# ML estimates for real and hypothetical materials

We ran ML-DFT (r2SCAN) on Er3Si5 on ZnS(001) and found that its interface energy is -0.59 J/m².
We ran ML-DFT (r2SCAN) on the HfB2/Si(110) contact and found that its interface energy is 1.85 J/m².
When the ZrVSi/c-BN(001) contact is calculated with ML-DFT (r2SCAN), the interface energy is 3.22 J/m².
When VH2 on O-terminated diamond(111) is calculated with ML-DFT (r2SCAN), the interface energy is -5.52 J/m².
When the Ni2B/c-BN(001) contact is calculated with ML-DFT (r2SCAN), the interface energy is 4.18 J/m².
We ran ML-DFT (r2SCAN) on the La5Si3/GaN(000-1) contact and found that its interface energy is 0.30 J/m².
We ran ML-DFT (r2SCAN) on the Hf4CuSi4/AlGaN2(0001) contact and found that its interface energy is 0.26 J/m².
When the Ca5Ge3/AlGaAs2(001) contact is calculated with ML-DFT (r2SCAN), the interface energy is -0.59 J/m².
We ran ML-DFT (r2SCAN) on the Sn/ZnSe(110) contact and found that its interface energy is 0.45 J/m².
We ran ML-DFT (r2SCAN) on HfAl3 on ZnO(0001) and found that its interface energy is -3.88 J/m².
We ran ML-DFT (r2SCAN) on Hf2Cu on Si(001), with segregated Pd and found that its interface energy is -0.25 J/m².
We ran ML-DFT (r2SCAN) on the CoSn2/ZnS(001) contact and found that its interface energy is 0.69 J/m².